{"compound": "CaMgMoO₅", "space_group": "No. 176", "method": "ML-DD-r2SCANH with spin-orbit coupling", "predicted band gap Eg [eV]": 5.73}
{"compound": "Sc3SnTe2Ir2Pd", "space_group": "R3m", "method": "ML-DFT-HSE06", "predicted band gap Eg [eV]": 0.00}
{"compound": "Sc₃VNb₃N₈", "space_group": "No. 166", "method": "ML-DFT-HSE06", "predicted band gap Eg [eV]": 0.00}
{"compound": "SrMgP₃O₂N₅", "space_group": "No. 14", "method": "ML-DFT-HSE06", "predicted band gap Eg [eV]": 5.68}
{"compound": "Cs3DyGa2O6", "space_group": "P63/mcm", "method": "ML-DFT-HSE06", "remark": "4f levels left out", "predicted band gap Eg [eV]": 4.38}
{"compound": "SrHg₂O₂Br₂", "space_group": "No. 1", "method": "ML-DFT-HSE06", "predicted band gap Eg [eV]": 3.14}
{"compound": "KNaBe₂F₆", "space_group": "No. 15", "method": "ML-DFT-HSE06", "predicted band gap Eg [eV]": 9.73}
{"compound": "MoAs4Se12", "space_group": "P-1", "method": "ML-DFT-HSE06", "predicted band gap Eg [eV]": 1.13}
{"compound": "Ca6O5F", "space_group": "C2/m", "method": "ML-DFT-HSE06", "predicted band gap Eg [eV]": 0.00}
{"compound": "ScNbF₇", "space_group": "No. 12", "method": "ML-DFT-HSE06", "predicted band gap Eg [eV]": 2.57}
{"compound": "Ga₂B₄W₃O₁₈", "space_group": "No. 1", "method": "ML-DD-RSH-CAM with spin-orbit coupling", "predicted band gap Eg [eV]": 5.78}
{"compound": "Cs12Be2SiS6O4", "space_group": "C2/c", "method": "ML-DFT-HSE06", "predicted band gap Eg [eV]": 3.31}